Machine-learning estimates, not calculations

tetragonal Ni$_3$P(110)/orthorhombic SrSn(010) junction by ML-estimated r²SCAN+rVV10 => ideal work of separation 1.41 J m⁻²